Output of a DFT surrogate for known or invented materials (not first-principles results).

Formula  Space group  Functional  Estimated band gap [eV]
tetragonal Ca₂PdAuAs₂  P4/mbm  ML-HSE06  0.0
orthorhombic Al₂PO₄(OH)  Pnma  ML-HSE06  7.3
triclinic Y₆CuSi₂S₁₄  P1  ML-HSE06  1.2
monoclinic Cs₂Li₂PuS₄  C2/m  ML-HSE06  1.8
orthorhombic InGa₃Se₅  I2₁2₁2₁  ML-HSE06  2.1
tetragonal Zn₁₆OTe₈S₇  I4̄  ML-HSEsol  1.9
triclinic Ra₃SrLa₈F₃₂  P1  ML-PBE0  9.6
triclinic BaSn₁₃O₁₈  P1̄  ML-HSE06  2.3
triclinic K₂Zn₂TeO₆  P1̄  ML-HSE06  3.9
trigonal Pd₃RhIn₂Te₆  P3̄m1  ML-HSE06  0.0
monoclinic Cs₉K₃Hf₂Ag₄Sn₈Pb₆  P2  ML-GW (G0W0 from r²SCAN)  1.3
cubic Cs₂LiAsBr₆  Fm3̄m  ML-HSE06  3.1
tetragonal La₄ScTe₅  I4/mmm  ML-HSE06  0.0
trigonal In₁₂PdGe₁₁Se₃₆  P3m1  ML-HSE06+D3  0.9
monoclinic Fe₂O₂F₃  C2/c  ML-HSE06  1.6
trigonal NaTlSnF₆  P312  ML-HSE06  5.5
orthorhombic ZrGe₁₁O₂₄  Pmmm  ML-HSE06  3.7
monoclinic VRhF₆  C2/m  ML-HSE06  2.6
orthorhombic ScNbO₄  Cmmm  ML-HSE06  3.6
trigonal ScSnAsO₆  P312  ML-DD-RSH-CAM with spin-orbit coupling  6.2
ScAmO3  Pnma  ML-HSE06  2.9
triclinic Al₃₅AsAu₁₂N₄₈  P1  ML-HSE06  1.1
Hf2Cd4Cu2O5F10  Fdd2  ML-HSE06  4.0
Ba6Bi3S2Br5O6  I4mm  ML-HSE06  1.7
tetragonal Li₂Sr₁₀N₃F₁₃  I4/mmm  ML-HSE06  2.5
monoclinic Sr₃CaMgSi₂N₆  Cc  ML-HSE06  3.4
CuTe  P63/mmc  ML-HSE06+D3  0.0
tetragonal AgAl₅S₈  P4̄2m  ML-DD-r²SCANH with spin-orbit coupling  3.7
rhombohedral SrCaTe₂  R3̄m  ML-HSE06  2.3
monoclinic KMgInFeF₉  C2/m  ML-HSE06  5.2
tetragonal TlCd₆Se₄Br₅  I4/m  ML-HSE06  2.7
tetragonal Ti₆TeSeS₁₈  P4̄2₁m  ML-GW (G0W0 from r²SCAN)  1.2